1. Y2Mg2Si2Se (P63/mmc): ML-r²SCAN+rVV10 predicted bandgap energy 0.00 eV